# Learned estimates of DFT results for real and hypothetical materials (not simulated directly)

With ML-r2SCAN, we obtain for Ag in dilute solid solution in cubic Ir (Fm-3m, cubic) a solution energy referenced to the solute's elemental chemical potential of 1.61 eV. With ML-r2SCAN, we obtain for Ti in dilute solid solution in hexagonal Nb (P63/mmc, hexagonal) a solution energy referenced to the solute's elemental chemical potential of 0.02 eV.